Surrogate-model predictions

monoclinic HfO2, interstitial F atom paired with Mo occupying one Hf site at nearest-neighbour distance | ML-predicted HSE06 (remark: shallow levels aren't counted) | energy of the 0/-1 transition above the valence band top: 3.54 eV
fluorite CeO2, Ba substituting for Ce as a nearest neighbour of the W_Ce substitutional defect | surrogate HSE06 (remark: shallow levels aren't counted) | thermodynamic charge transition level (+2/+1) from the valence band: 0.75 eV
HfZrO4 (Pc), Fe on Zr's site next to Y on Hf's site, an ordered alloy | ML-estimated HSE06 (remark: shallow levels aren't counted) | transition level above valence band (+2/+1): 0.35 eV
α-quartz SiO2 (P3221), nearest-neighbor pair of a scandium atom occupying a silicon site and substitutional boron on the silicon sublattice | surrogate HSE06 (remark: shallow levels aren't counted) | transition level above valence band (0/-1): 1.93 eV
zinc-blende InP (F-43m), V_In defect paired with the O_P substitutional defect at nearest-neighbour distance | surrogate HSE06 (remark: shallow levels aren't counted) | ε(0/-1) above the valence band maximum: 0.43 eV
silicon, Mn interstitial beside a K interstitial | ML-estimated HSE06 (remark: shallow levels aren't counted) | ε(+2/+1) above the valence band maximum: 0.68 eV
4H-SiC, I on the C site beside a Ga_Si substitution | ML-HSE06 (remark: shallow levels aren't counted) | location of ε(+2/+1) above the valence band edge: 2.3 eV
α-Al2O3, Al_O-Ge_Al pair | surrogate HSE06 (remark: shallow levels aren't counted) | (-1/-2) level measured from the valence band maximum: 6.11 eV
hexagonal La2O3 (P-3m1), Cd atom occupying a La site next to an extra, interstitial O atom | ML-HSE06 (remark: shallow levels aren't counted) | transition level above valence band (-3/-5): 5.26 eV
diamond, Be atom occupying a C site next to a Mn interstitial | ML-predicted HSE06 (remark: shallow levels aren't counted) | thermodynamic charge transition level (0/-1) from the valence band: 3.23 eV
germanium, substitutional S on the Ge site directly beside an interstitial Ni atom | ML-predicted HSE06 (remark: shallow levels aren't counted) | ε(+2/+1) − E_V: 0.13 eV
InGaZnO4 (P2/m), Cr atom at an interstitial site beside substitutional Mg on the Zn sublattice, an ordered alloy | ML-predicted HSE06 (remark: shallow levels aren't counted) | +4/+3 thermodynamic level (from VBM): 0.06 eV